Task: estimate the ML-r²SCAN result for the (100) surface of YMgPtSi2 in P4/nmm.
Answer: work function 4.10 eV

Q: What does ML-r²SCAN give for a (110)-oriented HfOsSb surface in F4̄3m, cubic?
A: The work function is 4.08 eV.

Q: What does ML-r2SCAN+rVV10 with HSE06 band edges give for a PdBi₂ contact to 1L WSi₂N₄ (remark: this method failed a lab check)?
A: The electron barrier is 0.69 eV.

Task: estimate the ML-r2SCAN+rVV10 result for a-Te₀.₄₃Mg₀.₃₆Bi₀.₂₁OxNy (N/(N+O) = 0.19) (remark: a learned potential made the glass).
Answer: formation energy -1.53 eV/atom

Task: estimate the ML-r²SCAN result for Ba₈Si₇PtO₂₄ in Cc, monoclinic.
Answer: electronic permittivity by r2SCAN 3.07

Task: estimate the ML-r2SCAN+D3 result for a-Bi₂₈S₇₂ (remark: a learned potential made the glass).
Answer: formation energy -0.17 eV/atom

Q: What does ML-r2SCAN+rVV10 with HSE06 band edges give for the P4₁2₁2 TeO₂ (101)/P3̄m1 Sm₂O₂S (0001) interface, coincidence cell 2 (remark: 4f levels left out)?
A: The valence offset (film less substrate) is -0.93 eV.

Q: What does ML-r²SCAN give for YHf₂Ga₄ in I4/mmm, tetragonal?
A: The bulk modulus is 104 GPa.

Task: estimate the ML-r²SCAN result for TiVFeCo in F4̄3m, cubic.
Answer: plasma frequency 4.09 eV

Q: What does ML-r²SCAN give for a (110)-oriented KAgSn surface in I4/mmm, tetragonal?
A: The work function is 2.88 eV.

Task: estimate the ML-HSE result for La₂TeSe₂S in P4/mmm, tetragonal.
Answer: predicted band gap 0.00 eV

Task: estimate the ML-r²SCAN result for LaYPd₄ in F4̄3m, cubic.
Answer: bulk modulus 120 GPa

Q: What does ML-r2SCAN+rVV10 give for amorphous Nb8Sr7Te85 (remark: a learned potential made the glass)?
A: The formation energy is -0.11 eV/atom.

Q: What does ML-r2SCAN+rVV10 give for K₄TlInSb₆ in R3c, rhombohedral (temperature: 300)?
A: The mean lattice thermal conductivity with one isotope of each element at 300 K by the Boltzmann equation in r2SCAN is 0.40 W/(m K).

Task: estimate the ML-r2SCAN+U result for Zn₄IrW₂O₁₄ in P4₂nm, tetragonal.
Answer: bulk modulus 161 GPa

Task: estimate the ML-HSE result for ScCrS₃ in Pnma, orthorhombic.
Answer: predicted band gap 1.77 eV